Surrogate-model predictions for known or invented materials:

Formula; Symmetry; Case; Method; Remark; Result
AgBiPbTe3(130) surface; Imm2, no. 44; -; ML-PBEsol; -; E_vac − E_F 4.48 eV
In0.1875Ga0.8125As0.9375Sb0.0625/GaAsSb (Sb content 18.75%) heterojunction on GaAs(110); -; -; ML-HSE06 + SOC; this method failed a lab check; conduction band offset E_c(GaAs0.8125Sb0.1875) − E_c(In0.1875Ga0.8125As0.9375Sb0.0625) 0.18 eV
Al host with B solute at T = 650 K; -; -; ML-r2SCAN; -; Gibbs free energy of grain boundary segregation -0.80 eV
amorphous Ti48Si26Ta26; -; -; ML-r2SCAN; a learned potential made the glass; formation energy relative to the pure elements -0.32 eV atom⁻¹
As2S3Si3; Fm-3m, no. 225; -; ML-r2SCAN+rVV10; without LO-TO splitting; highest Γ-point phonon frequency 564 cm⁻¹
amorphous 25Nb2O5-42.5TiO2-32.5BaO (mol%); -; -; ML-r2SCAN with HSE06's shift; "a learned potential made the glass; this method failed a lab check"; predicted Tauc bandgap E_g 4.35 eV
InGaAs (In content 56.25%)/In0.0625Al0.9375As0.8125Sb0.1875 heterojunction on AlAs0.8125Sb0.1875(001); -; -; ML-HSE06 + SOC; this method failed a lab check; valence band offset E_v(In0.5625Ga0.4375As) − E_v(In0.0625Al0.9375As0.8125Sb0.1875) 0.34 eV
amorphous W65H35 oxynitride with 19% N; -; -; ML-r2SCAN with HSE06's shift; "a learned potential made the glass; this method failed a lab check"; predicted Tauc bandgap E_g 3.51 eV
CuEuLuS3; Cmcm, no. 63; temperature: 300; ML-r2SCAN; -; isotope-pure κ_ph at T = 300 K, averaged over directions (BTE, r2SCAN) 2.83 W/(m·K)
GaOCl; Pca21; -; ML-r2SCAN+rVV10; -; hole mass 3.04 m₀
La4Ni13Si4; F-43m, no. 216; -; ML-r2SCAN; -; ω_p 1.74 eV
AgGaMg3S5; P1, no. 1; -; ML-r2SCAN; -; ε_inf 4.55
In0.25Al0.25Ga0.5As/Cd0.1875Mg0.8125S0.9375Te0.0625 heterojunction on GaSb(001); -; -; ML-HSE06 + SOC; this method failed a lab check; valence band offset E_v(In0.25Al0.25Ga0.5As) − E_v(Cd0.1875Mg0.8125S0.9375Te0.0625) 1.44 eV
B4Ce3N(0001) surface; P-6m2, no. 187; -; ML-r2SCAN; -; E_vac − E_F 3.14 eV
Y4Ru3Pt; Pmmm; -; ML-r2SCAN; -; predicted bandgap 0.00 eV
ScPdCa; Cmcm; (101) surface; ML-r2SCAN; -; surface energy σ 0.85 J/m2